Compound & Space group & System & Method & Remark & Defect's formation energy in mid-gap, under the growth that favours it [eV] \\
\hline
Sr2IrTaO6 & No. 14 & La substitutional on Sr & an ML model of the study of a defect (r2SCAN, against HSE06's band edges, with one trapped carrier's self-interaction removed) & further charges may be stable & 1.0 \\